Estimated by a model fitted to DFT

ML-predicted r2SCAN+rVV10 predicts that the tetragonal CuAu(101)/tetragonal tungsten trioxide (001) interface (remark: this method failed a lab check: work of separation) has a work of separation W_sep of 0.6 J m⁻².
ML-predicted r2SCAN+rVV10 predicts that the orthorhombic Y3Ge4(001)/hexagonal Nb5N6(10-10) interface has a work of separation W_sep of 2.6 J m⁻².
ML-predicted r2SCAN+rVV10 gives the cubic PdCu3(110)/cubic Mo3Ga(100) interface a work of separation W_sep of 4.3 J m⁻².
ML-predicted r2SCAN+rVV10 gives the monoclinic niobium diantimonide (10-1)/body-centered cubic tantalum(110) interface a work of separation W_sep of 2.6 J m⁻².
ML-predicted r2SCAN+rVV10 gives the trigonal tellurium(10-10)/skutterudite iridium triarsenide (110) interface a work of separation W_sep of 1.3 J m⁻².
ML-predicted r2SCAN+rVV10 predicts that the orthorhombic cobalt monoboride (110)/monoclinic scandium niobate (11-1) interface (remark: this method failed a lab check: work of separation) has a work of separation W_sep of 1.8 J m⁻².
ML-predicted r2SCAN+rVV10 gives the silicon carbide (111)B (F-43m)/trigonal tin disulfide (0001) interface a work of separation W_sep of 0.6 J m⁻².
ML-predicted r2SCAN+rVV10 predicts that the tetragonal pentaniobium trisilicide (100)/tetragonal tungsten monoboride (001) interface has a work of separation W_sep of 4.1 J m⁻².
ML-predicted r2SCAN+rVV10 predicts that Pm-3m Ba3SnO(110) on Im-3m Li(100) has a work of separation W_sep of 0.8 J m⁻².
ML-predicted r2SCAN+rVV10 gives the hexagonal copper(II) sulfide (0001)/monoclinic Ni3Sn4(100) interface a work of separation W_sep of 2 J m⁻².
ML-predicted r2SCAN+rVV10 gives P-3m1 Ni2In3(10-10) on R-3c Ga2O3(10-11) (remark: this method failed a lab check: work of separation) a work of separation W_sep of 1.7 J m⁻².
ML-predicted r2SCAN+rVV10 gives the orthorhombic AuSn4(010)/tetragonal boron phosphate (100) interface (remark: this method failed a lab check: work of separation) a work of separation W_sep of 0.3 J m⁻².